Within ML-r2SCAN+rVV10, orthorhombic TaCsO₂ [Pma2, #28] is found to have an estimated band gap of 0.57 eV.